Properties predicted by machine learning for possibly hypothetical materials (not simulated directly)

ML-r2SCAN gives BaCaY2S5 (P21/m) a r2SCAN-BTE orientationally averaged lattice thermal conductivity at 300 K in the isotopically pure limit of 2.69 W/mK.
ML-HSE06+SOC predicts that the AlGaSb (Al fraction 0.625)–InAlAs (In fraction 0.75) heterointerface, (001) orientation, at the in-plane lattice constant of InP (remark: this method failed a lab check) has a barrier height for holes going from the first layer to the second layer of 0.70 eV.
ML-r2SCAN predicts that Ca2Ir3AgSi4 (R3m) has an E_form of -0.72 eV atom⁻¹.
ML-r²SCAN+rVV10 predicts that P-4m2 Ga2AsP (100) [zincblende (110)] with an Ibam SiS2 (010) overlayer (remark: this method failed a lab check) has a work of separation (WoS) of 0.20 J/m^2.
ML-r2SCAN predicts that Ba36.4Zr9.1O54.5 glass (remark: a learned potential made the glass) has a low-frequency dielectric constant of 17.7.
an ML model of the study of a defect (r²SCAN+rVV10, against HSE06's band edges) predicts that the H interstitial (H_i) in CdSnAsP (I212121) (remark: further charges may be stable) has a ΔEf of the defect at midgap under optimal growth conditions for its formation of 1.07 eV.
ML-GW (G₀W₀@r²SCAN) predicts that Ba3NpN4 (Pmn21) has a predicted Eg of 1.60 eV.
ML-r²SCAN+rVV10 predicts that the Rh (001)/rock salt-type BaO (001) interface (remark: this method failed a lab check) has an interfacial cleavage energy of 1.28 J/m^2.
ML-r2SCAN predicts that NiPt3H2 (R-3m) has a predicted Eg of 0.00 eV.
ML-r2SCAN gives Au and Sc on each other's sites in AuSc6S4 (Cmcm) (charge: 0) a formation energy of a close antisite pair of 3.19 eV.
ML-PBEsol gives Mg4RhGa (312) (I4/mcm) an electron work function of 3.70 eV.
ML-r2SCAN gives Sc2InRhO6 (P1) a predicted Eg of 2.03 eV.